Surrogate-model predictions

| compound | functional | remark | work of separation [J/m²] |
|---|---|---|---|
| Pm-3m FeNi3(111) on P-3m1 BaMg2P2(0001) | ML-predicted r²SCAN+rVV10 | this method failed a lab check: work of separation | 1.88 |
| NbIr (110)/ZrGe2 (021) | ML-predicted r²SCAN+rVV10 | - | 3.68 |
| RuB2 (100)/Ge (111) | ML-predicted r²SCAN+rVV10 | this method failed a lab check: work of separation | 2.22 |
| PdCoO2 (01-12)/ZnSnP2 (101) | ML-predicted r²SCAN+rVV10 | this method failed a lab check: work of separation | 1.45 |
| CuGaS2 (110)/RbIO3 (11-20) | ML-predicted r²SCAN+rVV10 | - | 0.53 |
| Fm-3m PrH2(111) on P-3m1 CaZn2P2(10-11) | ML-predicted r²SCAN+rVV10 | this method failed a lab check: work of separation | 0.91 |
| Cmcm NaAlF4(010) on P-1 HfZrO4(001) [baddeleyite (001)] | ML-predicted r²SCAN+rVV10 | - | 0.61 |
| Pd3Sn (110)/Nb (100) | ML-predicted r²SCAN+rVV10 | - | 4.15 |
| Fd-3m ZnGa2O4(100) on R-3m LaCuO2(01-12) | ML-predicted r²SCAN+rVV10 | - | 1.63 |
| AlSb (100)/Ca4As2O (001) | ML-predicted r²SCAN+rVV10 | - | 0.99 |
| Ni2Si (001)/SrHg (111) | ML-predicted r²SCAN+rVV10 | - | 2.26 |
| NbTe2 (10-1)/rhombohedral GeTe (11-20) | ML-predicted r²SCAN+rVV10 | this method failed a lab check: work of separation | 0.26 |
| V5Si3 (110)/LaMg (110) | ML-predicted r²SCAN+rVV10 | - | 2.84 |
| Fd-3m ZrW2(100) on Fd-3m Bi2Ru2O7(111) | ML-predicted r²SCAN+rVV10 | - | 4.42 |
| V (110)/CrN (100) | ML-predicted r²SCAN+rVV10 | this method failed a lab check: work of separation | 2.99 |
| TaB2 (10-11)/V2GaC (10-10) | ML-predicted r²SCAN+rVV10 | - | 1.78 |